Estimates, from a fitted model

For each compound: ML-estimated Debye temperature [K]; ML-estimated formation enthalpy per atom [eV/atom]
NbGaFe2 intermetallic is 490 -0.28
Zr3Ta intermetallic is 170 -0.05
Te4PdC is 160 0.08
gadolinium chromium antimonide (GdCr2Sb5) is 240 -0.40
Eu5In4Bi5 intermetallic is 150 -0.77
Ce2Ti3Cd2W is 220 -0.12
Mo2Nb intermetallic is 370 -0.04
Ta4Fe2Te8 is 170 -0.42
lithium vanadium gallium oxide (Li2VGa3O8) is 470 -2.33
Pd5HgCd intermetallic is 240 -0.27
NbTeCrVZr (Im-3m) is 320 -0.37
NbSnRh2 is 280 -0.53
BaCuCd2 intermetallic is 170 -0.21
LuAgNi4 intermetallic is 320 -0.29
Cr3Sn intermetallic is 400 0.03
LaCeSi (I41md) is 210 -0.62
barium strontium arsenide (BaSr2As2) is 200 -1.28
magnesium cobalt arsenide (MgCo4As12) is 390 -0.28
manganese arsenide (MnAs2) is 350 -0.27
Pt0.8Co0.2 intermetallic is 270 -0.05
Ba0.92Pd4Sb7.97Sn4.03 (Im-3) is 220 -0.43
OSnPt is 300 -1.07
Ba2Si9Ge24 is 350 -0.08
Ti0.3Cr2.7 intermetallic is 570 0.02